{"compound": "Na4BaTi2Si10B2O30", "space_group": "P-1", "method": "ML-DD-RSH-CAM with spin-orbit coupling", "estimated band gap [eV]": 8.12}